A fitted model's guesses for materials that may not exist (not simulated directly):

Mo1 Na4 O5 (I4/m) / ML-r²SCAN shifted to the HSE06 gap / double refraction for 589 nm light 0.130
Cu10 Pt2 Sr1 (Fmmm) / ML-r²SCAN / DFT+SOC formation energy -0.13 eV per atom
film of Ir(001) on orthorhombic perovskite-type NaTaO3(010) / ML-r²SCAN+rVV10 (remark: this method failed a lab check) / contact angle (CA) 140 °
Lu2 O5 Si1 (Pnma) / ML-r²SCAN / refractive index 1.88
AlSnS2 (R-3m) / ML-r²SCAN / electronic density of states N(E_F) with SO coupling 0.161 per eV per atom
La9Nb4Al6Au8 (Pmm2) / ML-r²SCAN / CIE 1976 lightness 79.5
Mg4Li3Bi (R-3m) / ML-r²SCAN / ħω_p,min 4.53 eV
Ca1 Ga2 Se3 (Pm) / ML-DD-r²SCANH with spin-orbit coupling / E_g^dir − E_g (DD-r2SCANH) 0.083 eV
CaPt2Cu3 (P6/mmm) / ML-r²SCAN / density 10.8 g/cm³
C8H11ClCoN3O5P (C2/m) / ML-r²SCAN+rVV10 / electron effective mass along c 8.7 m0
Bi1 P2 Y3 (P6_3/mmc) / ML-r²SCAN / average acoustic velocity 3.12 km/s
Ag4 Cu5 Ru1 Zn10 (P-6m2) / ML-r²SCAN / atomic volume 14.0 A^3/atom
Ce2 Pu1 S6 (Immm) / ML-r²SCAN / estimated minimum direct energy gap 0.58 eV
Be2 P3 Sb1 Sn2 (P222_1) / ML-r²SCAN / cohesion energy 3.57 eV per atom
Ba1 La2 S4 (Pnma), temp. 300 K / ML-r²SCAN+rVV10 / Wigner coherence term as a percentage of total κ_L 10.3
Co4 Fe2 Mo1 (Immm) / ML-r²SCAN / ρ_0 × λ 11.4 ×10⁻¹⁶ Ω m²